Estimated by a model fitted to DFT

ML-hybrid DFT (HSE06) predicts that the Ga-Sc pair (GaTi–ScTi) in tetragonal strontium titanium oxide (remark: shallow levels aren't counted) has a trap level Et − Ev (0/-2) of 0.53 eV.

ML-estimated DFT (r2SCAN) gives Ar_i migration in bixbyite yttrium(III) oxide (space group #206) (q=0) a migration barrier of 1.35 eV.

surrogate hybrid DFT (HSE06) gives the La-Li pair (La_Sc–Li_i) in C-type scandium(III) oxide a pair binding energy (La_Sc^{+1} + Li_i^{+1} -> (La_Sc–Li_i)^{+2}, positive if bound) of -0.08 eV.

ML-hybrid DFT (HSE06) gives the Ge-P pair (GeZr–PZr) in monoclinic zirconium oxide (space group #14) a pair binding energy (neutral pair from neutral constituents, positive if bound) of 1.04 eV.

ML-DFT (r2SCAN) gives migration of the Nb_Zn–V_Zn pair in wurtzite zinc(II) oxide (space group #186) (q=0) a migration barrier of 1.52 eV.

estimated hybrid DFT (HSE06) predicts that a complex of substitutional Sr on the Sn site and substitutional Re on the Sn site in romarchite (tin monoxide) has a pair binding energy (Re_Sn^{+1} + Sr_Sn^{0} -> (Re_Sn–Sr_Sn)^{+1}, positive if bound) of 0.17 eV.

ML-hybrid DFT (HSE06) predicts that Cl on O's site next to Fe on Ti's site in rutile TiO2 (space group P42/mnm) (remark: shallow levels aren't counted) has a trap level Et − Ev (+1/0) of 0.94 eV.

ML-predicted hybrid DFT (HSE06) predicts that Be on In's site next to Ta on In's site in zinc-blende InP (space group F-43m) has a pair binding energy (neutral pair from neutral constituents, positive if bound) of 1.51 eV.